Surrogate-model predictions

crystal  functional  remark  work of separation [J/m²]
Pa-3 CuS2(110) on P4/nmm LaCuOSe(102)  ML-estimated r2SCAN+rVV10  this method failed a lab check: work of separation  0.74
cubic Ge(111) on rhombohedral B6As(0001)  ML-estimated r2SCAN+rVV10  -  2.5
cubic TiIr3(110) on tetragonal IrO2(101)  ML-estimated r2SCAN+rVV10  -  3.98
I4/mmm Gd2BiO2(001) on Im-3m Li(110)  ML-estimated r2SCAN+rVV10  -  1.76